Predictions of a model fitted to DFT for real and hypothetical materials (not first-principles results).

ScMo₂P [P4mm, no. 99]; ML-DFT (r2SCAN); plasma frequency: 3.3 eV
graphite/1L WSSe (S side down) contact; ML-r2SCAN+rVV10 with HSE06 band edges (remark: this method failed a lab check); Schottky barrier height for electrons: 0.5 eV
TaMg₂N₃ [C2/m, no. 12], manganese incorporated on the magnesium sublattice; ML-hybrid DFT (HSE06) (remark: further charges may be stable); ε(0/-1) − Ev: 2.4 eV
HfO₂-La₂O₃-Ta₂O₅ glass (molar ratio 63.9:23.8:12.2); ML-r2SCAN+rVV10 (remark: a learned potential made the glass); Young modulus: 108 GPa
Y₃Sb₂Te [Immm, no. 71]; ML-DFT (r2SCAN); ρ(300 K): 20 micro-ohm cm
Y₃SbSe₆(010) slab [Cmc2₁, no. 36], from the bulk band edges; ML-hybrid DFT (HSE06); IP: 6.0 eV
non-crystalline Ti₄₅B₃₀Ta₂₅; ML-DFT (r2SCAN) (remark: a learned potential made the glass); mass density (ρ): 8.3 g/cc
trigonal SrMg₂As₂(0001) on top of cubic Pd₃Sn(111), coincidence cell 2; ML-r2SCAN+rVV10 (remark: this method failed a lab check); work of separation per unit area: 1.6 J/m²
Cu₁₀Hf₇(100) slab [Cmce, no. 64]; ML-DFT (r2SCAN); specific surface energy: 2.1 J/m²
Ni5SnS2 [I4/mmm]; ML-r2SCAN+rVV10; estimated band gap: 0.0 eV
La₃Se₄/AlN(0001) interface; ML-DFT (r2SCAN); interfacial energy per unit area (γ_int): 1.9 J/m²
Zn₁₀ScLa(010) slab [Pmmm, no. 47]; ML-DFT (r2SCAN); specific surface energy: 1.2 J/m²
LiZr2(AsO4)3 [R-3c]; ML-DFT (r2SCAN); modulus of rigidity: 39 GPa
C2/m NbSb2(20-1) on I41/a CaZnF4(001); ML-r2SCAN+rVV10 with HSE06 band edges (remark: this method failed a lab check); Schottky barrier height for electrons: 2.2 eV
HfO₂-ZrO₂-PbO-Al₂O₃ glass (molar ratio 55.4:34.9:7.2:2.6); ML-r2SCAN with HSE06's shift (remark: a learned potential made the glass; this method failed a lab check); estimated E_Tauc: 4.8 eV
Re(0001)/1L α-In₂Se₃ (octahedral In down) contact; ML-r2SCAN+rVV10 with HSE06 band edges (remark: this method failed a lab check); Schottky barrier height for electrons: -0.2 eV
Ga₃Ba₉BSb₉O₃₃ [P6₃/mmc, no. 194]; ML-DFT (r2SCAN) (remark: without LO-TO splitting); maximum zone-center phonon frequency (no LO-TO splitting): 909 1/cm
Sc(0001)/1L PtSe₂ contact; ML-r2SCAN+rVV10; work of adhesion W_adh for rigid separation: 3.8 J/m²
ZnIr₂Ca₈(010) slab [Cm, no. 8]; ML-RPBE; specific surface energy: 0.5 J/m²
As2S5 [P-1], Cl on S's site; ML-r2SCAN+rVV10 with HSE06 band edges (remark: further charges may be stable); ε(0/-1) − Ev: 1.4 eV
MgAg₂SiTeSe₃ [C2, no. 5]; ML-hybrid DFT (HSE06); estimated band gap: 1.8 eV
N in the W matrix (T = 500 K); ML-DFT (r2SCAN); GB segregation free energy: -2.9 eV
sinoite (Si₂ON₂), rhodium incorporated on the silicon sublattice; an ML model of the study of a defect (r2SCAN, against HSE06's band edges, with one trapped carrier's self-interaction removed) (remark: further charges may be stable); defect formation energy at mid-gap under the most favorable growth conditions: 5.2 eV
InₓGa₁₋ₓP (x = 0.9375)/GaAs heterostructure (substrate: InP(001)); ML-HSE06 with spin–orbit coupling (remark: this method failed a lab check); conduction-band offset (GaAs minus In₀.₉₃₇₅Ga₀.₀₆₂₅P): -0.1 eV